Machine-learning estimates for known or invented materials:

* C14H8CuN6O2 (P-1): ML-r2SCAN+rVV10 effective mass of electrons 18.7 mₑ
* C12H18MnO14S2 (P-1): ML-r2SCAN+U effective mass of electrons 4.8 mₑ
* Ta4Co2Sn3PtO16 (C2/c): ML-r2SCAN+U effective mass of electrons 1.57 mₑ
* Mn3Cd4Sn2P2O15 (P-1): ML-r2SCAN+U effective mass of electrons 0.35 mₑ
* BaOsF6 (R-3): ML-r²SCAN effective mass of electrons 28 mₑ
* TiSbPdO6 (R3m): ML-r2SCAN+U+rVV10 effective mass of electrons 1.53 mₑ
* Li2CeYSe4 (P2/m): ML-r²SCAN effective mass of electrons 0.64 mₑ
* Cs3GeBiSe5 (P21/c): ML-r2SCAN+rVV10 effective mass of electrons 1.18 mₑ
* CoTcCl6 (C2/m): ML-r2SCAN+U+rVV10 effective mass of electrons 8.6 mₑ
* Th2TiN4 (Cmce): ML-HSE06 with spin-orbit coupling where it matters, over all directions effective mass of electrons 0.39 mₑ
* CsLi3Ga3PdO9 (P1): ML-r²SCAN effective mass of electrons 17.0 mₑ
* Ti2Sn3O10 (I41/acd): ML-r²SCAN effective mass of electrons 1.62 mₑ
* CaAu2F12 (R3m): ML-r²SCAN effective mass of electrons 3.2 mₑ
* Sr2TeSe (R-3m): ML-r2SCAN+rVV10 effective mass of electrons 0.38 mₑ
* Cs2Bi2O5 (Pc): ML-r2SCAN+rVV10 effective mass of electrons 1.11 mₑ
* LiAg3TiSe4 (P-43m): ML-r²SCAN effective mass of electrons 2.40 mₑ
* AuInMoS4 (P-1): ML-r2SCAN+rVV10 effective mass of electrons 0.73 mₑ
* FeNiNO4 (Fmm2): ML-r2SCAN+U effective mass of electrons 6.1 mₑ
* LuFeOS2 (C2/m): ML-r²SCAN effective mass of electrons 7.2 mₑ
* Cs12KNaTeAs4 (P-6m2): ML-r2SCAN+rVV10 effective mass of electrons 0.269 mₑ
* Li4PPu3S8 (R-3m): ML-r²SCAN effective mass of electrons 10.8 mₑ
* Sr7Y2O10 (I4122): ML-r²SCAN effective mass of electrons 0.54 mₑ
* C3H11CuNO8P2 (P-1): ML-r2SCAN+U+rVV10 effective mass of electrons 29 mₑ
* LiGeF3 (C2/m): ML-r2SCAN+U effective mass of electrons 1.15 mₑ
* MgZn7Si4TeS7 (Imm2): ML-r²SCAN effective mass of electrons 0.36 mₑ
* Ag2ZnCl4 (Fd-3m): ML-r²SCAN effective mass of electrons 0.33 mₑ
* Li2RhOF5 (Cm): ML-r2SCAN+U effective mass of electrons 20.7 mₑ
* Mg3NiO4 (Fmmm): ML-r2SCAN+U effective mass of electrons 3.7 mₑ
* LiCoBr2F (C2/m): ML-r2SCAN+U effective mass of electrons 25.9 mₑ
* RbLiPtF6 (P312): ML-r2SCAN+rVV10 effective mass of electrons 16.6 mₑ
* NaSrPSe3S (P-1): ML-r2SCAN+rVV10 effective mass of electrons 0.73 mₑ
* CaHf2SnS6 (C2/m): ML-r2SCAN+rVV10 effective mass of electrons 0.73 mₑ